Machine-learning estimates, not calculations

With estimated r2SCAN+rVV10, we obtain for a LaCd (100) (Pm-3m)/NbB2 (0001) (P6/mmm) junction a W_sep of 3.86 J m⁻².
Calculations on a Mo3Te4 (10-11) (R-3)/Ti (0001) (P6_3/mmc) junction with estimated r2SCAN+rVV10 yield a W_sep of 2.48 J m⁻².
With estimated r2SCAN+rVV10, we obtain for a TaO2 (100) (P4_2/mnm)/TiW (110) (Fd-3m) [bcc (110)] junction a W_sep of 2.81 J m⁻².
Calculations on Fm-3m HgPo(100) on P63/mmc WB2(10-12) with estimated r2SCAN+rVV10 yield a W_sep of 1.57 J m⁻².
Calculations on a KBr (100) (Fm-3m)/HfPdSn (110) (F-43m) junction with estimated r2SCAN+rVV10 yield a W_sep of 0.54 J m⁻².
With estimated r2SCAN+rVV10, we obtain for SnO2 (100) (rutile structure) covered by Ni (001) (remark: this method failed a lab check: a work of adhesion's change between two substrates) a W_sep of 2.16 J m⁻².
Calculations on a PtCoO2 (0001) (R-3m)/SrPd5 (0001) (P6/mmm) junction with estimated r2SCAN+rVV10 yield a W_sep of 4.54 J m⁻².
With estimated r2SCAN+rVV10, we obtain for I41/amd Sn(100) on I4/mcm Fe2B(101) a W_sep of 2.53 J m⁻².